Estimates for ideal, clean interfaces

| Crystal | Functional | Remark | Ideal work of separation [J m-2] |
|---|---|---|---|
| Be(0001) with a V$_{2}$GaC(0001) overlayer | ML-r2SCAN+rVV10 | - | 4.46 |
| CuTe(001) with a PtGe(101) overlayer | ML-r2SCAN+rVV10 | - | 0.76 |
| CsICl$_{2}$(11$\bar{2}$0) with a Cu$_{15}$Si$_{4}$(110) overlayer | ML-r2SCAN+rVV10 | this method failed a lab check: work of separation | 1.36 |
| SiC$_{2}$N$_{4}$(111) with a VIr$_{3}$(111) overlayer | ML-r2SCAN+rVV10 | this method failed a lab check: work of separation | 1.59 |
| Ni(111) in contact with HfC(110) | ML-r2SCAN+rVV10 | this method has passed no lab check, and failed one on pairs that react | 4.6 |
| RuAl(110) in contact with PtSi(111) | ML-r2SCAN+rVV10 | this method has passed no lab check, and failed one on pairs that react | 3.62 |
| Fm-3m ZrC(100) on Fmmm Cs2P3(111) | ML-r2SCAN+rVV10 | this method failed a lab check: work of separation | 0.46 |
| PbS(110) with a Nb$_{2}$Se(100) overlayer | ML-r2SCAN+rVV10 | this method failed a lab check: work of separation | 1.07 |
| cubic C(111) with a TaN(10$\bar{1}$0) [P$\bar{6}$2m] overlayer | ML-r2SCAN+rVV10 | this method failed a lab check: work of separation | 4.98 |
| CaSO$_{4}$(010) with a LaTe(100) overlayer | ML-r2SCAN+rVV10 | this method failed a lab check: work of separation | 0.38 |
| Fm-3m NbC(100) on R3m MoS2(0001) | ML-r2SCAN+rVV10 | this method failed a lab check: work of separation | 0.7 |
| FePt(101) with a ZrB$_{2}$(0001) overlayer | ML-r2SCAN+rVV10 | - | 4.64 |
| C2/m NbAs2(001) on Fm-3m RbCl(110) | ML-r2SCAN+rVV10 | this method failed a lab check: work of separation | 0.59 |
| MgGeP$_{2}$(001) with a Sr$_{2}$Nb$_{5}$O$_{9}$(001) overlayer | ML-r2SCAN+rVV10 | this method failed a lab check: work of separation | 1.29 |
| P-3m1 Ti2O(10-10) on I41md TaP(001) | ML-r2SCAN+rVV10 | - | 4.79 |
| Ti(10$\bar{1}$0) with a Hf(0001) overlayer | ML-r2SCAN+rVV10 | - | 4.03 |
| Im-3m Na(100) on P63/mmc Dy(0001) | ML-r2SCAN+rVV10 | - | 0.86 |
| YbHg(100) with an YPd$_{3}$(100) overlayer | ML-r2SCAN+rVV10 | - | 3.21 |
| PtCoO$_{2}$(0001) with a TiRe(100) overlayer | ML-r2SCAN+rVV10 | - | 6.4 |
| R-3m Bi(0001) on R-3m NaHoS2(0001) | ML-r2SCAN+rVV10 | this method failed a lab check: work of separation | 0.27 |
| Pm-3m TbHg(100) on F-43m ZnS(100) | ML-r2SCAN+rVV10 | this method failed a lab check: work of separation | 2.8 |
| AuZn(110) with a Ti$_{3}$O(0001) overlayer | ML-r2SCAN+rVV10 | - | 3.81 |
| BaCu$_{2}$S$_{2}$(001) with a Pt(111) overlayer | ML-r2SCAN+rVV10 | this method failed a lab check: work of separation | 2.28 |
| CrB(021) with a Ta$_{5}$Si$_{3}$(110) overlayer | ML-r2SCAN+rVV10 | - | 5.46 |
| CdTe(111)B with a NbB$_{2}$(0001) overlayer | ML-r2SCAN+rVV10 | this method failed a lab check: work of separation | 2.67 |
| MoN(10$\bar{1}$1) with a tetragonal MoO$_{2}$(101) overlayer | ML-r2SCAN+rVV10 | - | 2.79 |
| HfGeO$_{4}$(112) with a CaMg$_{2}$N$_{2}$(0001) overlayer | ML-r2SCAN+rVV10 | - | 2.05 |
| Pm-3m KTaO3(110) on Fm-3m SnTe(110) | ML-r2SCAN+rVV10 | - | 0.51 |
| CdF$_{2}$(111) with a KYS$_{2}$(0001) overlayer | ML-r2SCAN+rVV10 | - | 0.35 |
| InGaN$_{2}$(010) [wurtzite (10-10)] with a PdCu$_{3}$(110) overlayer | ML-r2SCAN+rVV10 | this method failed a lab check: work of separation | 2.34 |
| Ca$_{4}$P$_{2}$O(001) with a LaSe(100) overlayer | ML-r2SCAN+rVV10 | this method failed a lab check: work of separation | 1.46 |
| Cmcm ScGe(010) on Ibam SiSe2(010) | ML-r2SCAN+rVV10 | this method failed a lab check: work of separation | 0.57 |